## bcc Na(100) deposited on tetragonal ZnGa₂Se₄(100)
ML-r2SCAN+rVV10 results
remark: this method failed a lab check
work of separation: 1.23 J/m²

## F-43m SiGe(110) on C2/c LiTa3O8(110)
ML-r2SCAN+rVV10 results
remark: this method failed a lab check
work of separation: 1.04 J/m²

## fcc Al(111) deposited on cubic LaN(100)
ML-r2SCAN+rVV10 results
remark: this method failed a lab check
work of separation: 1.52 J/m²

## β-BaCu₄S₃(011) deposited on cubic SrS(100)
ML-r2SCAN+rVV10 results
remark: this method failed a lab check
work of separation: 0.69 J/m²